Estimates, from a fitted model

Table. ML-estimated total thermal conductivity [W/m·K].
SeS₂.₉Te₀.₁ = 1.4
PrO(OH) = 2.9
Er₂Zr₂O₇ = 1.9
KEr(WO₄)₂ = 2.9
Mg2Ru = 21
AgSc(TeSe₄)₂ = 0.70
diphosphorus trisulfide (P₂S₃) = 2.9
Cs₃In₂Br₉ = 0.44